Calculated results with some random noise added

monoclinic HfO2, H interstitial directly beside one La atom in place of a host Hf atom | approximate HSE06 | binding energy with the Fermi level at mid-gap 0.54 eV